Estimated by a model fitted to DFT

surrogate r²SCAN+rVV10 predicts that P42/mnm iridium oxide (110) on P-6m2 LiPd (10-11) has a work of separation of 2.61 J/m².
surrogate r²SCAN+rVV10 gives Pca21 zirconia (100) on Pm-3m potassium auride oxide (100) a work of separation of 0.76 J/m².
surrogate r²SCAN+rVV10 gives P21/c As2Se3(010) on F-43m ScNiSb(110) a work of separation of 1.21 J/m².
surrogate r²SCAN+rVV10 gives Cmcm CaAg (010) on P4/nmm lanthanum oxyfluoride (101) (remark: this method failed a lab check: work of separation) a work of separation of 0.73 J/m².
surrogate r²SCAN+rVV10 predicts that P-31m ditantalum nitride (0001) on Fm-3m lutetium monosulfide (100) has a work of separation of 2.83 J/m².
surrogate r²SCAN+rVV10 gives Fm-3m Co2MnGa(100) on I4/mcm SrS2(112) (remark: this method failed a lab check: work of separation) a work of separation of 2.09 J/m².
surrogate r²SCAN+rVV10 gives I-42d cadmium tin arsenide (110) on F-43m ScNiBi (110) a work of separation of 1.91 J/m².
surrogate r²SCAN+rVV10 gives I4/mmm Gd2BiO2(101) on P63mc InN(10-10) (remark: this method failed a lab check: work of separation) a work of separation of 1.28 J/m².